| Formula | Symmetry | Functional | Remark | Result |
|---|---|---|---|---|
| NpSrRb2S4 | P2/m, monoclinic | ML-DFT-r2SCAN | - | K_0 38 GPa |
| amorphous Ta–Ba–Al–O (17.4 at.% Ta, 15.9 at.% Ba, 2.9 at.% Al and 63.8 at.% O) | - | ML-DFT-r2SCAN | a learned potential made the glass | dielectric constant κ (static) 14 |
| Na (100) [Im-3m]/KNdTe2 (10-14) [R-3m] | - | ML-r2SCAN+rVV10 | this method failed a lab check | work of separation W_sep 0.4 J/m^2 |
| Sc8GeSbSe6 | Imm2, orthorhombic | ML-DFT-r2SCAN | without LO-TO splitting | top zone-centre optical mode 272 1/cm |